Machine-learning estimates, not calculations

Compound & Symmetry & Case & Method & Remark & Result \\
\hline
zinc-blende InP & F-43m & nearest-neighbour configuration of an extra K atom between lattice sites and S at a site normally held by P & ML-HSE06 & - & neutral binding energy -0.35 eV \\
β-Si3N4 & - & complex of Ca in place of one Si atom and a H_i interstitial & surrogate HSE06 & shallow levels aren't counted & thermodynamic +1/0 level above the valence band 0.65 eV \\